| crystal | space group | system | functional | remark | result |
|---|---|---|---|---|---|
| BaSnF6 | R-3, rhombohedral | La_Ba defect, optimal growth conditions for forming the defect | ML-r²SCAN with HSE06 band edges | further charges may be stable | formation energy with Fermi level in mid gap -0.81 eV |
| CuAu (101)–RuSi (110) interface | - | - | ML-r²SCAN+rVV10 | this method failed a lab check | work of separation 2.79 J/m² |
| interface of Al0.5Ga0.5Sb with CdS0.4375Se0.5625 on InAs(110) | - | - | ML-HSE06+SOC | this method failed a lab check | hole barrier from the first layer into the second 1.55 eV |
| SrS3 | P-421m, tetragonal | Br_S defect | ML-HSE06 | further charges may be stable | transition level above valence band (+1/0) 0.83 eV |